FrHg12Sb3Br15Cl5 (P1)
functional: ML-r2SCAN+rVV10
remark: without LO-TO splitting
highest phonon wavenumber at q = 0 (without LO–TO splitting): 288 1/cm

Pt3Pb on a-HfSiO4
functional: ML-DFT-r2SCAN
remark: a learned potential made the glass
unrelaxed interfacial separation energy per unit area: 0.44 J/m2

Zr3Mn2Sb6Pd24 (Amm2)
functional: ML-DFT-r2SCAN
ΔEf: -0.54 eV atom⁻¹

melt-quenched amorphous S0.61Ge0.22Si0.17
functional: ML-DFT-HSE06
remark: a learned potential made the glass
estimated bandgap energy with band tails omitted: 2.96 eV

Sc3Mg6Ag(102) surface (P21/m)
functional: ML-RPBE
N adsorption energy (RPBE): -2.31 eV

BaGdO2F (Imma)
functional: ML-DFT-HSE06
estimated VBM–CBM gap: 4.89 eV

MgAl2O4(110) [Fd-3m]/ScAl3N4(010) [Cm] [wurtzite (11-20)] heterojunction
functional: ML-r2SCAN+rVV10 with HSE06 band edges
hole barrier from MgAl2O4 into ScAl3N4: -1.77 eV

Mg2AsO3(321) surface (Ibam)
functional: ML-r2SCAN+U
surface formation energy: 0.67 J/m2

Ag5Ni (P-3m1), (01-12) surface
functional: ML-DFT-r2SCAN
work function φ: 4.38 eV

NaFe3V3O12(-211) surface (P1), from the bulk band edges
functional: ML-r2SCAN+U
ionisation energy: 6.11 eV

YPt4Al(114) surface (I4/mmm)
functional: ML-DFT-r2SCAN
work function φ: 4.56 eV

ordered K1.5Na0.5CN2 (Pmn21), nitrogen monovacancy
functional: ML-DFT-HSE06
remark: further charges may be stable
(0/-) acceptor level above the valence band: 4.25 eV

β-Al1.25Ga0.75O3/β-In0.5Ga1.5O3 on β-Ga2O3(010)
functional: an ML model of a dielectric-dependent hybrid + SOC
remark: this method failed a lab check
hole barrier from β-Al1.25Ga0.75O3 into β-In0.5Ga1.5O3: -0.10 eV

Sr2Mn4Zn15Ag3Ir6 (Cmmm)
functional: ML-r2SCAN, quasi-harmonic to first order
average linear CTE at 300 K (r2SCAN): 13.9 10⁻⁶/K

Sr3NiPtO6 (R-3c)
functional: ML-DFT-r2SCAN
hole effective mass: 3.13 m₀

CrNiPt2(111) surface (P4/mmm)
functional: ML-DFT-r2SCAN
ΔE_O* (r2SCAN): -0.36 eV

crystalline IrPd on a-Al2O3, with 2 O/nm² at the interface
functional: ML-DFT-r2SCAN
remark: a learned potential made the glass
unrelaxed interfacial separation energy per unit area: 1.46 J/m2

4H-SiC/a-Si0.6Ca0.4O1.6 interface
functional: ML-r2SCAN with hybrid band edges
remark: a learned potential made the glass; this method failed a lab check
electron barrier from 4H-SiC into Si0.6Ca0.4O1.6: 1.94 eV

orthorhombic Zr2WO4(PO4)2, tellurium replacing oxygen
functional: ML-r2SCAN with HSE06 band edges
remark: further charges may be stable
(+/0) donor level above the valence band: 2.49 eV

melt-quenched amorphous Fe0.5Si0.36P0.14
functional: ML-DFT-r2SCAN
remark: a learned potential made the glass; the modulus is about 15% above a fully relaxed glass's
Young modulus: 176 GPa

Mn6CrWO12 (Pccm)
functional: ML-r2SCAN+rVV10
B0: 159 GPa

W2AlFe3 (Fdd2), (110) surface
functional: ML-DFT-r2SCAN
adsorption energy of COOH calculated with the r²SCAN functional: -2.07 eV

Hg0.6875Cd0.0625Mg0.25S0.875Se0.125/AlP0.9375Sb0.0625 heterojunction on a (001) GaAs substrate
functional: ML-HSE06 + SOC
remark: this method failed a lab check
hole barrier from Hg0.6875Cd0.0625Mg0.25S0.875Se0.125 into AlP0.9375Sb0.0625: -0.36 eV

Ca3O2(SO4) (C2/m)
functional: ML-DFT-r2SCAN
ΔEf: -2.61 eV atom⁻¹